Estimates, from a fitted model

Columns: ML-estimated band-gap energy [eV]; ML-estimated formation enthalpy [eV per atom]
Cs₂HgSe₁.₈S₀.₂ 2.71 -1.0
GeO₀.₀₆Te₀.₉₄ 0.64 -0.24
BaAlAg3Te4 (space group Ama2) 1.55 -0.70
K₂Pt(BrO₃)₆ 2.79 -0.33
CaLi₂SiSe₄ 3.27 -1.4
CsInSnTe₄ 1.29 -0.57
Zn0.91Cu2.02Sn1.04Se1.7S2.3 1.28 -0.53
Ca₅La₆Al₆Sn₂O₂₇ 5.34 -3.4
Na₂CdGeSe₄ 2.38 -0.8
Ta₀.₃₉Hf₀.₅N₀.₆₁O₁.₅ 2.50 -2.8
Tm(CuS)₃ 1.62 -1.0
Cs3BiBr6 2.94 -1.5
Gd₀.₉₅Tb₀.₀₅VO₄ (space group #141) 3.77 -3.2
K₂CrGaTe₄ 0.79 -0.74
ScInSe₃ (space group #166) 1.44 -1.2
KIn₀.₁₅Ti₂Bi₀.₈₅O₆ 3.35 -2.7
Al₀.₆₄In₀.₀₉₁Tl₀.₀₃₉Ga₀.₂₃N 3.95 -1.2
Er₁.₈Tb₀.₂Mo₃O₁₂ 3.41 -2.6
Mn₀.₃₅Zn₀.₆₅SiN₂ 3.93 -1.0
Eu₄P₂S₂₅Sb₁₂ 1.33 -0.70
TbBi2ClTe4 0.49 -0.77
RbGdZnSe3 2.85 -1.6
LaTlSeS 2.09 -1.7
Li₀.₁Ni₀.₉O 3.82 -1.3
LaP₀.₂₅As₀.₇₅ 0.36 -1.7
Ni(BiS₃)₂ 0.66 -0.31
CsYHgTe₃ 1.75 -1.1
GeBiS 0.53 -0.27
La₃CBr₅ 1.01 -1.9
LiSc3GeS6 2.06 -1.7
Bi0.95Sb0.194Sn0.776S3.08 1.25 -0.42
Pb0.32Tl0.68Te0.45Se0.35S0.2 0.64 -0.34